Estimated by a model fitted to DFT

With ML-hybrid DFT (HSE06), we obtain for the complex formed by a beryllium dopant on a gallium site and a nickel dopant on a gallium site in wurtzite GaN (P63mc, #186) a pair binding energy (neutral defects, positive = bound) of 0.47 eV.
Calculations on S on O's site next to Se on O's site in alpha-quartz SiO2 (P3221) with ML-estimated hybrid DFT (HSE06) yield a pair binding energy (neutral defects, positive = bound) of 0.14 eV.